Estimates for ideal, clean interfaces

Calculations on LuRh<sub>2</sub> (110) on a bcc W (110) substrate with ML-predicted r2SCAN+rVV10 yield a work of separation of 4.83 J/m².
With ML-predicted r2SCAN+rVV10, we obtain for Pt (111) on a Nb<sub>3</sub>Te (111) substrate a work of separation of 4.98 J/m².
Calculations on Pm-3m ZrIr3(100) on Cmc21 BaMgF4(010) with ML-predicted r2SCAN+rVV10 (remark: this method failed a lab check: work of separation) yield a work of separation of 1.04 J/m².
Calculations on Tc (10-10) on a TiSi<sub>2</sub> (010) (Fddd) substrate with ML-predicted r2SCAN+rVV10 yield a work of separation of 4.25 J/m².
Calculations on SiO<sub>2</sub> (001) (I-42d) on a Ca<sub>4</sub>Sb<sub>2</sub>O (001) substrate with ML-predicted r2SCAN+rVV10 yield a work of separation of 2.14 J/m².
Calculations on I4/mmm In(101) on R32 Ni3S2(21-31) with ML-predicted r2SCAN+rVV10 yield a work of separation of 1.04 J/m².
Calculations on NiB (010) on a NdMg<sub>2</sub> (110) substrate with ML-predicted r2SCAN+rVV10 yield a work of separation of 2.71 J/m².
Calculations on Ir<sub>2</sub>Si (010) on a Sr<sub>3</sub>SnO (100) substrate with ML-predicted r2SCAN+rVV10 yield a work of separation of 2.23 J/m².
With ML-predicted r2SCAN+rVV10, we obtain for ThN (100) on a Ba<sub>3</sub>SiO<sub>5</sub> (001) substrate (remark: this method failed a lab check: work of separation) a work of separation of 1.11 J/m².
Calculations on NdS (100) on a NiB (010) substrate with ML-predicted r2SCAN+rVV10 yield a work of separation of 1.96 J/m².
With ML-predicted r2SCAN+rVV10, we obtain for Pm-3m MgPd(110) on Pm-3m YAg(110) a work of separation of 2.28 J/m².
With ML-predicted r2SCAN+rVV10, we obtain for SrRuO<sub>3</sub> (010) on a Na<sub>3</sub>AgO<sub>2</sub> (001) substrate (remark: this method failed a lab check: work of separation) a work of separation of 1.98 J/m².
With ML-predicted r2SCAN+rVV10, we obtain for Fm-3m YN(100) on Cmc21 Ca3Ti2O7(100) a work of separation of 0.86 J/m².
With ML-predicted r2SCAN+rVV10, we obtain for LuMg (110) on a WC (11-20) substrate a work of separation of 4.15 J/m².
Calculations on the Ta<sub>2</sub>C (0001)–Ga (010) interface with ML-predicted r2SCAN+rVV10 (remark: this method has passed no lab check, and failed one on pairs that react) yield a work of separation of 3.87 J/m².
With ML-predicted r2SCAN+rVV10, we obtain for LaPt<sub>2</sub> (111) on an AlB2-type YSi<sub>2</sub> (10-10) substrate a work of separation of 2.8 J/m².
With ML-predicted r2SCAN+rVV10, we obtain for BaSiN<sub>2</sub> (010) on a BeTe (100) substrate a work of separation of 0.56 J/m².
With ML-predicted r2SCAN+rVV10, we obtain for the YB-terminated YB<sub>2</sub> (11−21)–CuPd (110) interface (remark: this method has passed no lab check, and failed one on pairs that react) a work of separation of 3.57 J/m².
With ML-predicted r2SCAN+rVV10, we obtain for CoSi<sub>2</sub> (111) on an AgScO<sub>2</sub> (11-20) substrate (remark: this method failed a lab check: work of separation) a work of separation of 1.69 J/m².
With ML-predicted r2SCAN+rVV10, we obtain for Nb<sub>5</sub>Si<sub>3</sub> (101) on a KCl (110) substrate (remark: this method failed a lab check: work of separation) a work of separation of 0.73 J/m².
With ML-predicted r2SCAN+rVV10, we obtain for CaTi<sub>2</sub>O<sub>4</sub> (001) on a PtGe<sub>2</sub> (010) substrate a work of separation of 1.93 J/m².
Calculations on La<sub>2</sub>O<sub>2</sub>S (0001) on a ferroelectric orthorhombic HfO<sub>2</sub> (100) substrate with ML-predicted r2SCAN+rVV10 yield a work of separation of 1.71 J/m².
With ML-predicted r2SCAN+rVV10, we obtain for Fm-3m Ba2MgWO6(111) on F-43m ZnSe(110) a work of separation of 0.49 J/m².
With ML-predicted r2SCAN+rVV10, we obtain for YPt<sub>3</sub> (110) on a TbZn (110) substrate a work of separation of 4.2 J/m².